Properties predicted by machine learning for materials that may not exist (not simulated directly)

[ML-DFT (r2SCAN)] K2Li4O3 [R3]: hole effective mass = 6.8 m0
[ML-r2SCAN+rVV10] Au(111) on V2O5(001) (shcherbinaite structure) (remark: this method failed a lab check): ideal work of separation (W_sep) = 0.48 J/m²
[ML-r2SCAN with HSE06 band edges] K6Si2O7 [P2_1/c], Vac_K defect (remark: further charges may be stable): (0/−1) defect level above the top of the valence band = 1.47 eV
[ML-DFT (r2SCAN)] film of Ti3Au on diamond (001): specific interfacial energy = 2.89 J/m²
[ML-r2SCAN+U] CuMg2O3 [P4/nmm]: hole effective mass = 0.96 m0
[an ML model of a dielectric-dependent hybrid + spin-orbit coupling] β-Al1.25In0.5Ga0.25O3/β-Ga2O3 interface, (001) orientation, at the in-plane lattice constant of β-Al0.25In0.25Ga1.5O3 (remark: this method failed a lab check): conduction band offset of the second layer with respect to the first layer = -0.48 eV
[an ML model of a dielectric-dependent hybrid + spin-orbit coupling] β-Al0.5In0.25Ga1.25O3/β-Ga0.75Al1.25O3 interface, (−201) orientation, at the in-plane lattice constant of β-Al0.5In0.25Ga1.25O3 (remark: this method failed a lab check): valence band offset of the first layer with respect to the second layer = 0.41 eV
[ML-r2SCAN with hybrid band edges] amorphous Lu0.7Ge0.3O1.65 on 4H-SiC (remark: a learned potential made the glass; this method failed a lab check): electron injection barrier = 0.22 eV
[ML-DFT (r2SCAN)] Pt5Zn [P4/mmm]: G = 72 GPa
[an ML model of a learned potential] amorphous Si89Ru11 oxide: mass density = 2.36 g/cm3
[ML-DFT (r2SCAN)] BaGeO3 [P-1], (001) surface: γ_surf = 0.45 J/m²
[ML-r2SCAN+rVV10] monolayer antimonene on Pt(111): unrelaxed work of adhesion = 2.00 J/m²
[an ML model of a dielectric-dependent hybrid + spin-orbit coupling] BaGeO3/PbSn0.25Zr0.75O3 interface, (001) orientation, at the in-plane lattice constant of KTaO3 (remark: this method failed a lab check): valence band offset of the first layer with respect to the second layer = -0.58 eV
[ML-r2SCAN+rVV10 with HSE06 band edges] fcc Pt (100) on an orthorhombic BaZnF4 (010) substrate (remark: this method failed a lab check): φBn = 2.87 eV
[ML-r2SCAN+rVV10] Y6Si3TeS7 [P1], (100) surface, from the bulk band edges: IP = 4.51 eV
[ML-hybrid DFT (HSE06)] Li4HfO5 [I4/m]: high-frequency dielectric constant ε∞ = 3.58